## (201)-oriented orthorhombic Ca₃SiO surface in Pnma
ML-DFT-r2SCAN results
VBM depth below vacuum: 2.25 eV